Learned estimates of DFT results for known or invented materials (not simulated directly):

We ran ML-r²SCAN+rVV10 with HSE06 band edges on the Pm3̄m KZnF₃ (100)/I4̄2d CdSnP₂ (110) interface and found that its valence offset (film less substrate) is -2.87 eV.

When the orthorhombic K₂MgO₂(141) surface [Ibam, no. 72] is calculated with ML-r²SCAN+rVV10, the surface energy is 0.68 J/m2.

We ran ML-r²SCAN+rVV10 on Zn₀.₂₇In₀.₂₅Si₀.₂₄Ga₀.₂₄O₁.₄₈₅ glass (remark: a learned potential made the glass) and found that its density is 4.96 g/cm³.

When cubic potassium metatantalate is calculated with ML-r²SCANh (remark: without LO-TO splitting), the highest zone-center phonon frequency is 506 cm-1.

We ran ML-r²SCAN+rVV10 on S₂₈Sb₁₀Se₅₆Te₆ glass (remark: a learned potential made the glass) and found that its formation energy is 0.06 eV/atom.

We ran ML-r²SCAN+rVV10 with HSE06 band edges on P6₃/mmc Sr (0001) on top of F4̄3m CdS (111)A (remark: this method failed a lab check) and found that its electron barrier is -0.02 eV.

We ran ML-HSE06 on Ge₂₄Se₅₈Si₁₈ glass (remark: a learned potential made the glass) and found that its predicted gap without tail states is 2.34 eV.

We ran ML-HSE06 on a substitutional C impurity at the O site in orthorhombic yttrium tungstate [Pbcn, no. 60] (remark: further charges may be stable) and found that its transition level above valence band (0/-1) is 4.13 eV.